Every entry in this file is a machine-learned estimate of what the listed functional would return, not a calculated or measured result. Some random noise has been added.

Based on estimated r2SCAN+rVV10, the impurity-modified work of separation for a film of Au(111) on Co-terminated CoSi(111) with chlorine at 0.62 monolayer coverage at the interface (remark: this method has passed no lab check, and failed one on pairs that react) is estimated at 0.41 J m⁻².
Within the estimated HSE06 hybrid DFT approximation, the E_bind (neutral defects, positive if bound) for a vacancy of F next to interstitial H in CaF2 (Fm-3m) takes the value 1.93 eV.
We report the estimated r2SCAN meta-GGA segregation energy (dopant energy at the best interface site minus that inside the semiconductor) for an interstitial boron atom at the interface between Ir and Si(111) (remark: an idealized interface) as -3.92 eV.
The minimum segregation energy (interface minus semiconductor interior, at the most favourable site) that estimated r2SCAN meta-GGA assigns to interstitial lithium at the interface of Si(110) with an overlayer of Cu₃Se₂ (remark: an idealized interface) is about -1.92 eV.
For a system consisting of copper at an interstitial site at the boundary between Si(100) and a film of TiAl₂ (remark: an idealized interface), the estimated r2SCAN meta-GGA segregation energy (minimum dopant energy over interface sites minus its energy within the semiconductor) is about -1.1 eV.
With the estimated r2SCAN+rVV10 functional, the work of separation (relaxed, with the impurity staying on whichever surface gives the lower energy) for the Fe(110)/Pd-terminated PdCoO₂(0001) interface after the addition of an amount of fluorine equivalent to 1/3 ML (remark: this method has passed no lab check, and failed one on pairs that react) works out to 2.6 J m⁻².
If you need the binding energy for neutral pair from neutral constituents (positive if bound) for a ruthenium interstitial defect next to bismuth substituting for oxygen in α-SnO, estimated HSE06 hybrid DFT gives about 1.02 eV.
